Machine-learning estimates, not calculations

We ran ML-predicted r2SCAN on Sc_Zn + V_Zn complex with charge -1 in ZnTe (zinc-blende) and found that its migration barrier is 1.33 eV. We ran ML-r2SCAN on interstitially diffusing He in charge state 0 in AlAs (zinc-blende) and found that its diffusion barrier is 0.86 eV. We ran ML-r2SCAN on Mn on the Si site paired with a Si vacancy in NiSi [Pnma] (orthorhombic) and found that its migration barrier is 1.72 eV. We ran estimated HSE06 on Mg_i in the +2 charge state in ZrO2 (tetragonal) and found that its hopping barrier for long-range diffusion is 2.07 eV.